AcY3Sb2O10F2 (space group C2/c)
functional: ML-r²SCAN
hole eff. mass: 4.7 m0

SrCa4O5 (space group C2/m)
functional: ML-r2SCAN+U
hole eff. mass: 1.73 m0

C6H5N2AgO6 (space group C2)
functional: ML-r2SCAN+rVV10
hole eff. mass: 6.0 m0

Y2Lu2C3 (space group I-43d), carriers: holes
functional: ML-HSE06 with spin-orbit coupling where it matters, averaged at 300 K, over all directions
average effective mass of holes with the HSE06 hybrid functional: 0.290 m0

GdAlCO (space group R-3m)
functional: ML-r²SCAN
hole eff. mass: 0.69 m0

MnCl2·H2F (space group Pnma)
functional: ML-r2SCAN+U+rVV10
hole eff. mass: 4.2 m0

TlBaI3 (space group Cmcm)
functional: ML-r2SCAN+rVV10
hole eff. mass: 1.40 m0

RbSrB3O6 (space group C2221)
functional: ML-r²SCAN
hole eff. mass: 3.6 m0

EuHI (space group P4/nmm)
functional: ML-r2SCAN+rVV10
hole eff. mass: 30.4 m0

KRbBr4ClF (space group P1)
functional: ML-r2SCAN+rVV10
hole eff. mass: 3.07 m0

Na2EuDyF8 (space group Pmn21)
functional: ML-r²SCAN
hole eff. mass: 24.1 m0

KSb2O4(PO4) (space group C2/c)
functional: ML-r²SCAN
hole eff. mass: 7.4 m0

CsH2AsO4 (space group Fdd2)
functional: ML-r²SCAN
hole eff. mass: 15.4 m0

Zn2Ga2SiO6(OH)2 (space group P-1)
functional: ML-r²SCAN
hole eff. mass: 5.2 m0

Ca2Zn(VO4)2·2H2O (space group P-1)
functional: ML-r²SCAN
hole eff. mass: 4.0 m0

Ba15Ra3Sb4O28 (space group I41/amd)
functional: ML-r²SCAN
hole eff. mass: 2.92 m0

Rb6Ba2Sr4O9 (space group C2/m)
functional: ML-r2SCAN+rVV10
hole eff. mass: 3.22 m0

Ta2V2Bi3RuO16 (space group P1)
functional: ML-r²SCAN
hole eff. mass: 9.1 m0

CaCr2SnS6 (space group R3)
functional: ML-r²SCAN
hole eff. mass: 2.81 m0

Ca3Mg6As6P2 (space group Pmm2)
functional: ML-r²SCAN
hole eff. mass: 0.49 m0

Fr2TlInCl6 (space group Fm-3m)
functional: ML-r2SCAN+rVV10
hole eff. mass: 0.68 m0

RbTlTe2 (space group I4/mcm)
functional: ML-r2SCAN+rVV10
hole eff. mass: 0.79 m0

PbNi2SnO6 (space group R3)
functional: ML-r2SCAN+U
hole eff. mass: 5.7 m0

RbSr2IO6 (space group R-3)
functional: ML-r²SCAN
hole eff. mass: 4.6 m0